Estimates for ideal, clean interfaces

[ML-predicted r2SCAN+rVV10] P63/mmc Dy(0001) on R-3m B6P(01-12) (remark: this method failed a lab check: work of separation): interfacial work of separation = 3.8 J/m2